Surrogate-model predictions

Within ML-estimated r2SCAN+rVV10, MoP2(010) [Cmc21] on Ga2O3(10-11) [R-3c] (remark: this method failed a lab check: work of separation) is found to have an interface separation energy of 1.39 J/m^2.
Within ML-estimated r2SCAN+rVV10, GeS(100) [Pnma] on Ga2O3(100) [C2/m] is found to have an interface separation energy of 0.45 J/m^2.
I4/mmm TiAl3(112) on P63/mmc AlTi4N3(0001) was studied in ML-estimated r2SCAN+rVV10, where its interface separation energy equals 4.11 J/m^2.
SiGe(110) [F-43m] on Y2MoO6(110) [C2/c] was studied in ML-estimated r2SCAN+rVV10, where its interface separation energy equals 0.68 J/m^2.